Neural-network predictions for materials that may not exist (not simulated directly):

ML-r2SCAN with HSE06's shift predicts that amorphous Si46Ti40Mo14 oxide (remark: a learned potential made the glass; this method failed a lab check) has an estimated Tauc-plot optical bandgap of 4.32 eV.
ML-r2SCAN with HSE06's shift predicts that amorphous silicon barium titanium lanthanum oxynitride (Si0.43Ba0.29Ti0.14La0.14O1.152N0.325) (remark: a learned potential made the glass; this method failed a lab check) has an estimated Tauc-plot optical bandgap of 3.84 eV.
ML-r2SCAN with HSE06's shift predicts that amorphous aluminum silicon oxynitride (Al0.69Si0.31O1.441N0.143) (remark: a learned potential made the glass; this method failed a lab check) has an estimated Tauc-plot optical bandgap of 5.68 eV.
ML-r2SCAN with HSE06's shift predicts that amorphous Te0.8Ge0.11Sb0.09 (remark: a learned potential made the glass; this method failed a lab check) has an estimated Tauc-plot optical bandgap of 0.54 eV.
ML-r2SCAN with HSE06's shift predicts that amorphous B0.51Al0.21Si0.15Ga0.13O1.58 (remark: a learned potential made the glass; this method failed a lab check) has an estimated Tauc-plot optical bandgap of 6.13 eV.
ML-r2SCAN with HSE06's shift predicts that amorphous Nb0.37Hf0.32Si0.18Y0.13O2.12 (remark: a learned potential made the glass; this method failed a lab check) has an estimated Tauc-plot optical bandgap of 4.47 eV.
ML-r2SCAN with HSE06's shift gives amorphous silicon zirconium calcium oxynitride (Si0.77Zr0.18Ca0.05O0.856N0.729) (remark: a learned potential made the glass; this method failed a lab check) an estimated Tauc-plot optical bandgap of 3.84 eV.
ML-r2SCAN with HSE06's shift predicts that amorphous Si88Ca12 oxynitride with 62% N (remark: a learned potential made the glass; this method failed a lab check) has an estimated Tauc-plot optical bandgap of 4.93 eV.
ML-r2SCAN with HSE06's shift predicts that amorphous Zr0.85Ti0.08Hf0.07Ox (remark: a learned potential made the glass; this method failed a lab check) has an estimated Tauc-plot optical bandgap of 4.62 eV.
ML-r2SCAN with HSE06's shift predicts that amorphous Se0.46Ga0.29Te0.25 (remark: a learned potential made the glass; this method failed a lab check) has an estimated Tauc-plot optical bandgap of 1.02 eV.
ML-r2SCAN with HSE06's shift gives amorphous Ta0.79Al0.21O2.29 (remark: a learned potential made the glass; this method failed a lab check) an estimated Tauc-plot optical bandgap of 4.75 eV.
ML-r2SCAN with HSE06's shift predicts that amorphous Zr32Te59Se9 (remark: a learned potential made the glass; this method failed a lab check) has an estimated Tauc-plot optical bandgap of 1.24 eV.
ML-r2SCAN with HSE06's shift gives amorphous Te0.74Sb0.14As0.12 (remark: a learned potential made the glass; this method failed a lab check) an estimated Tauc-plot optical bandgap of 0.53 eV.
ML-r2SCAN with HSE06's shift gives amorphous Ta12Se88 (remark: a learned potential made the glass; this method failed a lab check) an estimated Tauc-plot optical bandgap of 1.42 eV.
ML-r2SCAN with HSE06's shift predicts that amorphous Sn0.77B0.17In0.06O1.89 (remark: a learned potential made the glass; this method failed a lab check) has an estimated Tauc-plot optical bandgap of 2.48 eV.
ML-r2SCAN with HSE06's shift gives amorphous Hf44Al28Sc28 oxide (remark: a learned potential made the glass; this method failed a lab check) an estimated Tauc-plot optical bandgap of 5.60 eV.
ML-r2SCAN with HSE06's shift predicts that amorphous Se0.77Ge0.14Sb0.09 (remark: a learned potential made the glass; this method failed a lab check) has an estimated Tauc-plot optical bandgap of 1.57 eV.
ML-r2SCAN with HSE06's shift gives amorphous Ga0.66In0.25Al0.05Zn0.04O1.48 (remark: a learned potential made the glass; this method failed a lab check) an estimated Tauc-plot optical bandgap of 2.86 eV.
ML-r2SCAN with HSE06's shift predicts that amorphous Al0.61S0.36Zn0.03 (remark: a learned potential made the glass; this method failed a lab check) has an estimated Tauc-plot optical bandgap of 2.36 eV.
ML-r2SCAN with HSE06's shift predicts that amorphous Si85Mg8B7 oxide (remark: a learned potential made the glass; this method failed a lab check) has an estimated Tauc-plot optical bandgap of 7.39 eV.
ML-r2SCAN with HSE06's shift gives amorphous Hf44Mg35Zr21 oxynitride with 45% N (remark: a learned potential made the glass; this method failed a lab check) an estimated Tauc-plot optical bandgap of 3.38 eV.
ML-r2SCAN with HSE06's shift gives amorphous Ga0.53Mg0.27Zr0.12Ta0.08O1.51 (remark: a learned potential made the glass; this method failed a lab check) an estimated Tauc-plot optical bandgap of 4.47 eV.
ML-r2SCAN with HSE06's shift predicts that amorphous Al0.47Zr0.37Ti0.16O1.77 (remark: a learned potential made the glass; this method failed a lab check) has an estimated Tauc-plot optical bandgap of 4.41 eV.
ML-r2SCAN with HSE06's shift predicts that amorphous Sb0.45Co0.33Te0.13Ge0.09 (remark: a learned potential made the glass; this method failed a lab check) has an estimated Tauc-plot optical bandgap of 1.31 eV.